Surrogate-model predictions

## monoclinic Ga2O3, complex of an interstitial H atom and a single Cu atom replacing Ga at nearest-neighbour separation
estimated HSE06 results
remark: shallow levels aren't counted
transition level above valence band (0/-1): 2.36 eV